Estimates from a network trained on simulations for real and hypothetical materials

ML-DFT-HSE06 run on Ta-doped SiO2 glass (4 cation % Ta) (remark: a learned potential made the glass) finished: estimated gap with tail states = 6.2 eV
ML-HSE06 + spin-orbit coupling run on junction between InAs and In0.1875Al0.8125As0.6875Sb0.3125, coherently strained to (001)-oriented GaSb (remark: this method failed a lab check) finished: VBM of the first layer relative to the second layer = 0.0 eV
ML-r2SCAN+rVV10 with HSE06 band edges run on GaSe in P63/mmc, C on Se's site (remark: further charges may be stable) finished: (0/-) CTL above the VBM = 0.4 eV
ML-DFT-r2SCAN run on Ta5HfN6 in C2/m, no. 12 finished: B_0 = 341 GPa
ML-DFT-HSE06 run on InWN3 in R-3, no. 148 finished: estimated band gap E_g = 2.3 eV
ML-DFT-r2SCAN run on NaCo2Ge2 in I4/mmm, no. 139, (100) facet finished: specific surface energy = 1.1 J m⁻²
ML-DFT-r2SCAN run on amorphous Ge0.76Sc0.24O1.88 (remark: a learned potential made the glass) finished: formation energy = -2.4 eV/atom
ML-r2SCAN+rVV10 with HSE06 band edges run on rhombohedral InGaZnO4(11-20) on orthorhombic CsS(101) finished: VBM of the film relative to the substrate = -1.4 eV
ML-r2SCAN+rVV10 run on Pb(100)/1L ZrNCl finished: ideal work of separation (unrelaxed) = 0.3 J m⁻²
ML-DFT-r2SCAN run on Nb4WZr3 in R32, no. 155 finished: unscreened plasma frequency = 4.8 eV
ML-DFT-r2SCAN run on Sc4Ti3WN8 in Pmmn, neutral N vacancy, N-rich finished: formation enthalpy = 2.5 eV
ML-r2SCAN+rVV10 run on Ba4SnAs4 in P42/nmc, no. 137, 300 K finished: isotopically pure κ_ph = 1.3 W/m·K
ML-DFT-r2SCAN run on Zr2TaAl2 in P4/mbm, (221) surface finished: work function Φ = 4.0 eV
ML-DFT-r2SCAN run on Sr2NF in R-3m, no. 166, (10-14) facet finished: ionization potential (IP) = 2.5 eV
ML-DFT-r2SCAN run on Mg2Cu in Fddd, no. 70 finished: shear modulus of elasticity = 31 GPa
ML-DFT-r2SCAN run on LiLa3SiS7 in P63, no. 173 finished: high-frequency relative permittivity = 6.1
ML-r2SCAN+rVV10 run on rutile RuO2(101)/HfO2(010) (Pbca) junction (remark: this method failed a lab check) finished: work of separation (WoS) = 3.0 J m⁻²
ML-r2SCAN+rVV10 with HSE06 band edges run on RuAl(110) on Si-ended La2SiO5(010) (X1 oxyorthosilicate structure) finished: φ_Bn = 2.2 eV
ML-DFT-r2SCAN run on WNiPt14 in P4/mmm finished: B_0 = 270 GPa
an ML model of a learned potential run on amorphous silicon yttrium oxynitride (Si0.62Y0.38O0.943N0.578) finished: ρ = 3.8 g/cm³
an ML model of the study of adsorption in HSE06 (starting from r2SCAN's structures) run on CaNi2Al2 in P4/nmm, no. 129, (112) facet finished: DFT-HSE06 adsorption energy of atomic sulfur = -2.3 eV
ML-r2SCAN with HSE06 band edges run on CaMg2As2 in P-3m1, no. 164, ytterbium on the calcium site (Yb_Ca) (remark: further charges may be stable) finished: (+/0) CTL above the VBM = 0.2 eV
ML-HSE06 + spin-orbit coupling run on junction between Zn0.3125Cd0.6875S0.25Se0.5625Te0.1875 and GaP0.125Sb0.875, coherently strained to (110)-oriented GaSb (remark: this method failed a lab check) finished: VBM of the first layer relative to the second layer = -1.2 eV
ML-r2SCAN+rVV10 with HSE06 band edges run on BaMg2Sb2 in P-3m1, no. 164, sodium on the barium site (Na_Ba), at the allowed chemical potentials that minimize its formation energy (remark: further charges may be stable) finished: E_form (E_F at midgap) = 0.1 eV